Output of a DFT surrogate for known or invented materials (not calculations)

Compound, Space group, Case, Functional, Migration energy barrier [eV]
MnCu3Bi3Pt6, Immm, "Bi migration by the interstitial mechanism, path: the easiest", ML-r2SCAN on a learned potential's paths, 0.53
Ti3GeO8, I-42m, "Ti migration by the vacancy mechanism, charge: 4, path: the easiest", ML-r2SCAN on a learned potential's paths, 2.05
LaRh(BO3)2, R-3, "La migration by the interstitial mechanism, charge: 2, path: the easiest", ML-HSE06 on a learned potential's paths, 1.50
ZrN, #189, "V_N migration, path: the easiest", ML-r2SCAN on a learned potential's paths, 3.55
BaAs2O6, Pbam, "O migration by the vacancy mechanism, charge: -2, path: the easiest", ML-r2SCAN on a learned potential's paths, 0.69
Ba2Si, #225, "migration of the Ba interstitial, ion charge: 2, path: the easiest", ML-r2SCAN on a learned potential's paths, 0.38
Zr4N5, P21/m, "Zr migration by the vacancy mechanism, path: the easiest", ML-r2SCAN on a learned potential's paths, 2.62
Na2PdCl5, #63, "migration of the Pd interstitial, path: the easiest", ML-r2SCAN+rVV10 on a learned potential's paths, 0.58
L12 Fe3Ge, -, "V_Fe migration, path: the easiest", ML-r2SCAN on a learned potential's paths, 1.04
Hf, Fd-3m, "Hf migration by the interstitial mechanism, path: the easiest", ML-r2SCAN on a learned potential's paths, 0.26
ordered Li2CuAs0.5P0.5, #31, "migration of the Cu interstitial, ion charge: 2, path: the easiest", ML-r2SCAN+rVV10 on a learned potential's paths, 0.24
BaAgScTe2Se, #63, "migration of the Ag interstitial, ion charge: 1, path: the easiest", ML-HSE06 on a learned potential's paths, 0.41
Sc2CuIn8, #123, "migration of the In interstitial, path: the easiest", ML-r2SCAN on a learned potential's paths, 0.35
SrAl2GeO6, #15, "migration of the Sr interstitial, ion charge: 3, path: the easiest", ML-HSE06 on a learned potential's paths, 0.94
Lu6Ti4O17, P2/c, "Lu migration by the vacancy mechanism, charge: 3, path: the easiest", ML-HSE06 on a learned potential's paths, 2.00
ZnF2, #225, "migration of the F interstitial, ion charge: -1, path: the easiest", ML-r2SCAN on a learned potential's paths, 0.20
CaTiO3, #221, "V_O migration, ion charge: -2, path: the easiest", ML-r2SCAN on a learned potential's paths, 0.49
Y2MgGeO6, #148, "migration of the Mg interstitial, ion charge: 2, path: the easiest", ML-HSE06 on a learned potential's paths, 0.57
ordered RuSe0.5S1.5, #148, "migration of the Se interstitial, ion charge: 2, path: the easiest", ML-HSE06 on a learned potential's paths, 0.98
ZrTiSi, #139, "migration of the Zr interstitial, path: the easiest", ML-r2SCAN on a learned potential's paths, 0.84
Sc3TlB5, #166, "V_B migration, path: the easiest", ML-r2SCAN on a learned potential's paths, 1.87
Ra2InBiO6, #148, "V_Ra migration, ion charge: 2, path: the easiest", ML-HSE06 on a learned potential's paths, 2.84
La2Zn12Cu3Pt, I4/m, "Cu migration by the vacancy mechanism, path: the easiest", ML-r2SCAN on a learned potential's paths, 1.36
KTlGa2Hg2F12, #2, "migration of the F interstitial, ion charge: -1, path: the easiest", ML-r2SCAN on a learned potential's paths, 0.48
W2SiSe4S2, P-3m1, "W migration by the interstitial mechanism, charge: 2, path: the easiest", ML-r2SCAN+rVV10 on a learned potential's paths, 1.24
AlTaO4, #12, "V_Al migration, ion charge: 3, path: the easiest", ML-r2SCAN on a learned potential's paths, 1.86
MnCoPt, #8, "migration of the Mn interstitial, path: the easiest", ML-r2SCAN on a learned potential's paths, 0.65
bixbyite-type Bi2O3, -, "V_O migration, ion charge: -2, path: the easiest", ML-HSE06 on a learned potential's paths, 0.64
WB2, #194, "migration of the B interstitial, path: the easiest", ML-r2SCAN on a learned potential's paths, 1.31
MgV2O4, Pbcm, "Mg migration by the vacancy mechanism, charge: 2, path: the easiest", ML-HSE06 on a learned potential's paths, 0.60
Ru2B, #140, "V_Ru migration, path: the easiest", ML-r2SCAN on a learned potential's paths, 2.29
Sr2Al24Ir2Pd7, #194, "V_Al migration, path: the easiest", ML-r2SCAN on a learned potential's paths, 0.81